Machine-learning estimates for known or invented materials (not calculations)

Within ML-DFT (r2SCAN), tetragonal GaY3Te6 (I4cm, No. 108) is found to have a hole mass of 0.48 m_e.